1. monoclinic AlRuW2O8 in P2/c: ML-r2SCAN+U and HSE06 ε(0) 21
2. Ta4Cd8SeO20 in P21: ML-r²SCAN ε(0) 26
3. monoclinic Sc2IrO5 in C2/c: ML-r2SCAN and HSE06 ε(0) 17
4. hexagonal La3MnGaS7 in P63: ML-r2SCANh ε(0) 17
5. orthorhombic Ca2SnS4 in Cmmm: ML-r2SCANh ε(0) 11
6. FeCr2O4 in Fd-3m: ML-PBEsol+U ε(0) 12
7. Er3MnCrS7 in P63: ML-r2SCAN and PBEsol+U ε(0) 20
8. SrCa2F6 in I4/mmm: ML-r²SCAN ε(0) 7
9. monoclinic NiSb3O6 in Cm: ML-r2SCAN+U and PBEsol+U ε(0) 19
10. tetragonal Mg4MnS5 in I-4: ML-r2SCAN and r2SCAN+rVV10 ε(0) 6.4
11. monoclinic Rb2BaHf2Cu4Se8 in P21/c: ML-r2SCAN and r2SCAN+rVV10 ε(0) 12
12. cubic Ba2CdIrO6 in Fm-3m: ML-r²SCAN ε(0) 24
13. Zn3CaS4 in R3m: ML-B3LYP ε(0) 8
14. Ba2BiVO6 in Cmc21: ML-r²SCAN ε(0) 12
15. LiVO2(IO3)2 in P21/c: ML-r²SCAN ε(0) 12
16. triclinic Ce8YSc3Pa4O32 in P-1: ML-r2SCAN and r2SCAN+rVV10 ε(0) 29
17. tetragonal K2MgGeTe4 in I-42m: ML-HSEsol ε(0) 9
18. orthorhombic Zn2Cr3NiO11 in Pmmm: ML-r2SCAN+U and HSE06 ε(0) 10
19. orthorhombic cesium lanthanum double tungstate in Pnma: ML-r²SCAN ε(0) 13
20. rhombohedral Sb3InTe6 in R3m: ML-r2SCAN and r2SCAN+rVV10 ε(0) 106
21. orthorhombic BaCu(PO4)Br in P212121: ML-r2SCAN and HSE06 ε(0) 10
22. tetragonal Cs3CrBr6 in P4/mmm: ML-r2SCAN+U+rVV10 and HSE06 ε(0) 5.6
23. TiHf2O6 in P42/mnm: ML-r2SCANh ε(0) 45
24. rhombohedral Ba9Ra3Sc16O36 in R-3: ML-r²SCAN ε(0) 27
25. orthorhombic CsZn4(BO3)3 in Ima2: ML-r²SCAN ε(0) 7
26. orthorhombic Tc2PoTe3O3 in Pbcn: ML-HSE06 ε(0) 26
27. triclinic CsPu(SO4)2 in P-1: ML-r2SCAN0 ε(0) 8
28. triclinic Cs2NaAl4O14·2H2O in P-1: ML-r²SCAN ε(0) 5.4
29. Y2WO6 in P321: ML-r²SCAN ε(0) 22
30. NaMgTlF6 in P-31c: ML-r²SCAN ε(0) 6.2
31. rhombohedral Li2YBiTe in R-3m: ML-HSE06 ε(0) 17
32. triclinic CsSrScSe3O11 in P-1: ML-r²SCAN ε(0) 8